Estimated by a model fitted to DFT

At the ML-estimated HSE06 level, a complex of a Fe_Ga substitution and a Na_Ga substitution in zinc-blende GaAs (remark: shallow levels aren't counted) shows a thermodynamic charge transition level (0/-1) from the valence band of 0.19 eV.
According to surrogate HSE06, a complex of Zn substituting for Al and Sr on the Al sublattice at nearest-neighbour separation in sapphire (Al2O3) (remark: shallow levels aren't counted) has a transition level above valence band (-1/-2) of 1.99 eV.
At the ML-predicted HSE06 level, one N atom in an interstitial position and the Cr interstitial side by side in w-AlN (remark: shallow levels aren't counted) shows a ε(+1/0) − E_V of 2.84 eV.
At the ML-predicted HSE06 level, Ag in place of one Si atom paired with In on the Si site in diamond cubic Si in Fd-3m (remark: shallow levels aren't counted) shows a ε(+1/0) above the valence band maximum of 0.17 eV.
At the ML-predicted HSE06 level, the Na_Hf-O_i pair in monoclinic HfO2 (remark: shallow levels aren't counted) shows an energy of the 0/-1 transition above the valence band top of 1.19 eV.
At the ML-HSE06 level, Sc on the Zn site next to a Co atom at an interstitial site in InGaZnO4 in P2/m (an ordered alloy) (remark: shallow levels aren't counted) shows a ε(+3/+2) − E_V of 1.49 eV.
At the ML-HSE06 level, a complex of interstitial N and substitutional Al on the In site at nearest-neighbour separation in cubic InP in F-43m (remark: shallow levels aren't counted) shows a thermodynamic +1/0 level above the valence band of 0.55 eV.
According to estimated HSE06, a nearest-neighbor pair of manganese replacing a hafnium atom and indium substituting for zirconium in HfZrO4 in Pc (an ordered alloy) (remark: shallow levels aren't counted) has a position of the 0/-1 level above the VBM of 1.22 eV.